ML estimates:

With ML-r2SCAN+rVV10, we obtain for a V3S (110)/ZrTe5 (010) junction a Φ(film) − Φ(substrate) of -0.94 eV.
Calculations on La6MnSe10 (lanthanum manganese selenide) [R-3m] with ML-r2SCAN+rVV10 yield a phonon free energy at 600 K of -210 meV per atom.
Calculations on YCu4Sc8Si (yttrium copper scandium silicide) [I4/mmm] with ML-DFT (r2SCAN) yield a position of the lowest plasmon resonance of 13.4 eV.
Calculations on intermetallic SrCaRhBi [Pm] with ML-r2SCAN+rVV10 and r2SCAN yield a highest longitudinal piezoelectric constant e of 0.36 C/m².
With ML-DFT (r2SCAN), we obtain for intermetallic CrMnIrGa [F-43m] a second-order elastic constant C11 of 212 GPa.
Calculations on PdMnS2 (palladium manganese sulfide) [R-3m] with ML-DFT (r2SCAN) yield a density of states at the Fermi energy of 0.406 per eV per atom.
Calculations on K2Sr3CaHf2F18 [P21/c] with ML-r2SCAN shifted to the HSE06 gap yield an ideal solar cell efficiency for a 0.5 μm thick absorber with direct absorption only of 0.0 %.
Calculations on Sr6AgPt2 [P-31m] with ML-DFT (r2SCAN) yield a reflectivity (650 nm) of 64.7 %.